# Surrogate-model predictions for possibly hypothetical materials (not simulated directly)

## amorphous Si71Sr19Ta10 oxynitride with 11% N
ML-HSE06 results
remark: a learned potential made the glass
predicted energy gap including band tails: 4.4 eV

## Ag<sub>2</sub>SbAlSe<sub>4</sub> [No. 82], substitutional Tb on the Ag site
ML-HSE06 results
remark: further charges may be stable; 4f levels left out
E(+1/0) - E<sub>VBM</sub>: 1.1 eV

## BaSb<sub>2</sub>(PO<sub>4</sub>)<sub>4</sub> [No. 2]
ML-r2SCAN+rVV10 results
effective mass of holes: 8 m₀

## LaAl<sub>x</sub>Sc<sub>1−x</sub>O<sub>3</sub> (x = 0.25)/BaHf<sub>x</sub>Sn<sub>1−x</sub>O<sub>3</sub> (x = 0.75) grown on BaHf<sub>0.25</sub>Ti<sub>0.75</sub>O<sub>3</sub>(001)
an ML model of a dielectric-dependent hybrid with spin–orbit coupling results
remark: this method failed a lab check
barrier height for electrons going from LaAl<sub>0.25</sub>Sc<sub>0.75</sub>O<sub>3</sub> to BaHf<sub>0.75</sub>Sn<sub>0.25</sub>O<sub>3</sub>: -0.5 eV

## Ga2Zr3N4 [P-3m1]
ML-r2SCAN results
shear elastic modulus: 73 GPa

## Ni<sub>3</sub>Co<sub>3</sub>Te<sub>2</sub>O<sub>12</sub> [No. 199]
ML-r2SCAN+U results
effective mass of electrons: 0.5 m₀

## β-Al1.5In0.25Ga0.25O3/β-Al1.25Ga0.75O3 on β-Al0.25In0.25Ga1.5O3(010)
an ML model of a dielectric-dependent hybrid with spin–orbit coupling results
remark: this method failed a lab check
barrier height for electrons going from β-Al<sub>1.5</sub>In<sub>0.25</sub>Ga<sub>0.25</sub>O<sub>3</sub> to β-Al<sub>1.25</sub>Ga<sub>0.75</sub>O<sub>3</sub>: 0.3 eV

## BaHf<sub>x</sub>Ge<sub>1−x</sub>O<sub>3</sub> (x = 0.5)/BaTiO<sub>3</sub> grown on KTa<sub>0.5</sub>Sb<sub>0.5</sub>O<sub>3</sub>(001)
an ML model of a dielectric-dependent hybrid with spin–orbit coupling results
remark: this method failed a lab check
barrier height for holes going from BaHf<sub>0.5</sub>Ge<sub>0.5</sub>O<sub>3</sub> to BaTiO<sub>3</sub>: -0.5 eV

## rubidium praseodymium sulfide (RbPrS<sub>2</sub>) [No. 166]
ML-r2SCAN and r2SCAN+rVV10 results
electronic contribution to the dielectric constant: 4.6

## Co<sub>3</sub>Ni<sub>4</sub>Ru<sub>2</sub>Rh<sub>3</sub>Au (112) [No. 115]
ML-RPBE results
E<sub>ads</sub> of CH<sub>3</sub> (RPBE): 0.6 eV

## B<sub>8</sub>Ir<sub>6</sub>RuPtRh<sub>3</sub> (211) [No. 139]
ML-r2SCAN results
surface energy per unit area: 2.4 J m⁻²

## cesium potassium lutetium iodide (Cs<sub>2</sub>KLuI<sub>6</sub>) [No. 225]
ML-r2SCAN+rVV10 results
shear elastic modulus: 7 GPa

## magnesium beryllium phosphide (MgBe<sub>8</sub>P<sub>6</sub>) [No. 60]
ML-GW (G₀W₀@r2SCAN) results
predicted electronic band gap: 1.7 eV

## strontium platinum boride (SrPt<sub>2</sub>B<sub>2</sub>) [No. 139], migration of the B vacancy, path: the easiest
ML-r2SCAN on a learned potential's paths results
diffusion energy barrier: 2.5 eV

## t-ZrO<sub>2</sub>(100) with a cubic CaO(100) overlayer
ML-r2SCAN+rVV10 with HSE06 band edges results
barrier height for holes going from CaO to ZrO<sub>2</sub>: 0.5 eV

## cesium rubidium sodium silicide (Cs<sub>6</sub>RbNaSi<sub>8</sub>) [No. 205]
ML-r2SCAN+rVV10 results
enthalpy of formation: -0.2 eV atom⁻¹

## Immm Nb3B4(001) on Pnnm NiSb2(010)
ML-r2SCAN+rVV10 results
remark: this method failed a lab check
W<sub>sep</sub>: 2.8 J m⁻²

## a-(Ta₂O₅)₀.₃₁₆(HfO₂)₀.₄₆₁(ZrO₂)₀.₂₂₄
ML-r2SCAN+rVV10 results
remark: a learned potential made the glass
formation energy: -3.4 eV atom⁻¹

## lanthanum silicide (LaSi<sub>3</sub>) [No. 166], (0001) face
ML-r2SCAN results
surface energy per unit area: 0.7 J m⁻²

## niobium titanium nitride (NbTi<sub>5</sub>N<sub>4</sub>) [No. 12], (100) face
ML-r2SCAN results
E<sub>ads</sub>(Cl) from r2SCAN: -2.9 eV

## N solute in Pd at 600 K
ML-r2SCAN results
free energy change per solute atom on segregation from the bulk to grain boundaries: -0.4 eV

## gallium bismuth potassium sulfide (GaBi<sub>2</sub>KS<sub>5</sub>) [No. 12]
ML-r2SCAN results
enthalpy of formation: -0.7 eV atom⁻¹

## Al<sub>3</sub>Zn<sub>6</sub>Ag<sub>8</sub>Mo<sub>2</sub>C<sub>2</sub> [No. 65]
ML-r2SCAN results
bare plasma frequency ω<sub>pl</sub>: 4.0 eV

## Hf<sub>4</sub>SbO<sub>6</sub>(AsO<sub>4</sub>)<sub>3</sub> [No. 8]
ML-r2SCAN results
effective mass of electrons: 0.7 m₀

## Cr<sub>4</sub>Si<sub>4</sub>O<sub>13</sub> [No. 2], at a temperature of 300 K
ML-r2SCAN+U results
lattice thermal conductivity κ<sub>pure</sub> of isotopically pure material: 6 W m⁻¹ K⁻¹

## La-Cu-Al compound LaCu<sub>2</sub>Al [No. 166]
ML-PBEsol with spin–orbit coupling results
intrinsic resistivity at 300 K: 31 μΩ·cm

## amorphous Ga31Sb14S55
ML-HSE06 results
remark: a learned potential made the glass
predicted E<sub>g</sub> excluding tail states: 2.5 eV

## C2/m NbSb2(20-1) on C2/c BiVO4(110)
ML-r2SCAN+rVV10 results
remark: this method failed a lab check
W<sub>sep</sub>: 0.5 J m⁻²

## Ag<sub>2</sub>Zr(SO<sub>3</sub>)<sub>2</sub>F<sub>2</sub> [No. 64], vacancy on the O sublattice
ML-HSE06 results
remark: further charges may be stable
E(+1/0) - E<sub>VBM</sub>: 1.4 eV

## Na-Sn-Sc compound NaSn<sub>2</sub>Sc<sub>2</sub> [No. 139]
ML-r2SCAN results
bulk modulus K: 45 GPa

## SiTe<sub>9</sub>Se<sub>3</sub> [No. 119]
ML-r2SCAN results
isotopically pure average lattice thermal conductivity at room temperature (r2SCAN, BTE): 0.4 W m⁻¹ K⁻¹

## Ca<sub>2</sub>YAs<sub>4</sub>Ga<sub>3</sub> [No. 115]
ML-r2SCAN results
predicted electronic band gap: 0.0 eV